## SrCd₇Ge₈Sb₈P₈ (P1̄)
ML-r²SCAN results
electronic dielectric constant: 15.2

## CuAlGeP4 (I-4)
ML-r²SCAN results
electronic dielectric constant: 11.7

## SmMoO₄ (I4₁22)
ML-HSE results
electronic dielectric constant: 4.14

## Sc₂GeSbSeS₃ (P2₁)
ML-r²SCAN results
electronic dielectric constant: 11.8

## Rb₂PdRh₂S₄ (Fmmm)
ML-r²SCAN results
electronic dielectric constant: 7.46

## Ag2InAlSeS3 (P21)
ML-r²SCAN results
electronic dielectric constant: 5.93

## Pr₂Ta₂O₇Cl₂ (C2/m)
ML-r²SCAN results
electronic dielectric constant: 4.55

## K₂Sn₂Si₂O₇ (P3̄m1)
ML-HSE results
electronic dielectric constant: 3.27

## PbPr₂Se₄ (I4̄2d)
ML-HSE results
electronic dielectric constant: 9.7

## MgSi₂B₁₂ (Pnma)
ML-r²SCAN results
electronic dielectric constant: 8.6

## AgHgVO₄ (Pnma)
ML-r²SCAN results
electronic dielectric constant: 5.10

## Nd₃PS₃ (R3c)
ML-r²SCAN results
high-frequency dielectric constant ε_∞ (r2SCAN): 9.5